# ML estimates for real and hypothetical materials

ML-DFT (r2SCAN) gives WCrPd₂ in P4/mmm a minimum principal-axis bare plasma energy ħω_p,min of 3.96 eV.

ML-DFT (r2SCAN) predicts that Sr5Pt4Ga in P4/mmm has a minimum principal-axis bare plasma energy ħω_p,min of 2.83 eV.

ML-DFT (r2SCAN) predicts that BaScMg2 in P4/mmm has a minimum principal-axis bare plasma energy ħω_p,min of 2.60 eV.

ML-DFT (r2SCAN) predicts that La₂IrPdV₂O₂ in P4̄m2 has a minimum principal-axis bare plasma energy ħω_p,min of 0.92 eV.

ML-DFT (r2SCAN) gives AgPdGa₄ in I4/mcm a minimum principal-axis bare plasma energy ħω_p,min of 5.67 eV.

ML-DFT (r2SCAN) predicts that Ti₂Ta₂Ni in I4/mmm has a minimum principal-axis bare plasma energy ħω_p,min of 3.26 eV.

ML-DFT (r2SCAN) predicts that Cr₄Th₃ in P6/mmm has a minimum principal-axis bare plasma energy ħω_p,min of 2.38 eV.

ML-DFT (r2SCAN) gives ScClTi₂N in P4/mmm a minimum principal-axis bare plasma energy ħω_p,min of 2.66 eV.

ML-DFT (r2SCAN) gives NiNb₂Rh₃ in P4/mmm a minimum principal-axis bare plasma energy ħω_p,min of 3.74 eV.

ML-DFT (r2SCAN) predicts that ZrTaV₂Ge₂ in P4mm has a minimum principal-axis bare plasma energy ħω_p,min of 2.73 eV.

ML-DFT (r2SCAN) predicts that SrRu2Zn2B in P4/mmm has a minimum principal-axis bare plasma energy ħω_p,min of 3.08 eV.

ML-DFT (r2SCAN) gives ZrPdAgNi in I4̄m2 a minimum principal-axis bare plasma energy ħω_p,min of 3.86 eV.

ML-DFT (r2SCAN) gives YMg5Ga2 in Immm a minimum principal-axis bare plasma energy ħω_p,min of 4.00 eV.

ML-DFT (r2SCAN) predicts that Zn₃Cu₆Sn₂Ru₉ in P1 has a minimum principal-axis bare plasma energy ħω_p,min of 2.08 eV.

ML-DFT (r2SCAN) gives SmCoPO in P4/nmm a minimum principal-axis bare plasma energy ħω_p,min of 0.59 eV.

ML-DFT (r2SCAN) predicts that CuSi2 in Cmce has a minimum principal-axis bare plasma energy ħω_p,min of 3.65 eV.

ML-DFT (r2SCAN) gives HfSc10Al3Pd6 in I4/m a minimum principal-axis bare plasma energy ħω_p,min of 1.89 eV.

ML-DFT (r2SCAN) predicts that La₄PdTa₂ in R3̄m has a minimum principal-axis bare plasma energy ħω_p,min of 2.52 eV.

ML-DFT (r2SCAN) predicts that V₁₂Ga₃C₈ in P6₃/mcm has a minimum principal-axis bare plasma energy ħω_p,min of 1.42 eV.

ML-DFT (r2SCAN) predicts that Au₂Zr₉Zn in P4/mmm has a minimum principal-axis bare plasma energy ħω_p,min of 2.92 eV.

ML-DFT (r2SCAN) gives Hf₃Sc₅Ti₂Al₂ in P4mm a minimum principal-axis bare plasma energy ħω_p,min of 1.44 eV.

ML-DFT (r2SCAN) predicts that NaPd3Cu2 in P6/mmm has a minimum principal-axis bare plasma energy ħω_p,min of 4.28 eV.

ML-r2SCAN+rVV10 predicts that Co₃CuGa₄ in P4/mmm has a minimum principal-axis bare plasma energy ħω_p,min of 3.16 eV.

ML-DFT (r2SCAN) predicts that Hf₉Mn₄CuRu₂Au₂ in P4/mmm has a minimum principal-axis bare plasma energy ħω_p,min of 2.33 eV.